Properties predicted by machine learning for possibly hypothetical materials.

crystal & theory & remark & average coordination number of the cations \\
\hline
amorphous Si78B22 oxynitride with 64% N & ML-r2SCAN+rVV10 & a learned potential made the glass & 3.77 \\
a-(SnO2)0.86(MgO)0.14 & ML-r2SCAN+rVV10 & a learned potential made the glass & 5.78 \\
a-(B2O3)0.905(TiO2)0.095 & ML-r2SCAN+rVV10 & a learned potential made the glass & 3.41 \\
a-(TeO2)0.747(TiO2)0.2(Ta2O5)0.053 & ML-r2SCAN+rVV10 & a learned potential made the glass & 4.46 \\
amorphous Si56Mg22Ca22 oxynitride with 47% N & ML-r2SCAN+rVV10 & a learned potential made the glass & 4.60 \\
amorphous Si72B28 oxynitride with 70% N & ML-r2SCAN+rVV10 & a learned potential made the glass & 3.72 \\
a-WO3–In2O3 (81 mol% WO3, 19 mol% In2O3) & ML-r2SCAN+rVV10 & a learned potential made the glass & 5.24 \\
a-(ZrO2)0.65(TiO2)0.21(WO3)0.14 & ML-r2SCAN+rVV10 & a learned potential made the glass & 6.19 \\
a-Ge0.8Ti0.11B0.09O0.69N0.84 & ML-r2SCAN+rVV10 & a learned potential made the glass & 4.22 \\
amorphous Ti69Si22Ge9 oxide & ML-r2SCAN+rVV10 & a learned potential made the glass & 4.96 \\
a-(Ta2O5)0.33(Na2O)0.235(La2O3)0.174(TiO2)0.261 & ML-r2SCAN+rVV10 & a learned potential made the glass & 6.04 \\
a-Al0.56La0.25Hf0.19O1.37N0.15 & ML-r2SCAN+rVV10 & a learned potential made the glass & 5.30 \\
a-(Ta2O5)0.449(ZnO)0.551 & ML-r2SCAN+rVV10 & a learned potential made the glass & 5.23 \\
amorphous Hf79La21 oxynitride with 42% N & ML-r2SCAN+rVV10 & a learned potential made the glass & 5.98 \\
a-(Al2O3)0.515(TiO2)0.242(ZrO2)0.242 & ML-r2SCAN+rVV10 & a learned potential made the glass & 5.11 \\
a-Mg0.51La0.49O1.02N0.15 & ML-r2SCAN+rVV10 & a learned potential made the glass & 5.28 \\
a-(SiO2)0.718(B2O3)0.186(La2O3)0.096 & ML-r2SCAN+rVV10 & a learned potential made the glass & 4.12 \\
amorphous Ga77Sn23 oxide & ML-r2SCAN+rVV10 & a learned potential made the glass & 4.96 \\
amorphous Zn40In30Mg18Ga12 oxide & ML-r2SCAN+rVV10 & a learned potential made the glass & 4.70 \\
a-(SiO2)0.889(Al2O3)0.044(P2O5)0.044(B2O3)0.022 & ML-r2SCAN+rVV10 & a learned potential made the glass & 3.96 \\
a-(Ta2O5)0.6(In2O3)0.3(P2O5)0.1 & ML-r2SCAN+rVV10 & a learned potential made the glass & 5.49 \\
a-Si0.55Sr0.36Ti0.09O1.28N0.24 & ML-r2SCAN+rVV10 & a learned potential made the glass & 5.12 \\
a-(HfO2)0.734(Nb2O5)0.142(ZrO2)0.083(Ga2O3)0.041 & ML-r2SCAN+rVV10 & a learned potential made the glass & 6.20 \\
a-(Ta2O5)0.509(Bi2O3)0.216(TiO2)0.276 & ML-r2SCAN+rVV10 & a learned potential made the glass & 5.72 \\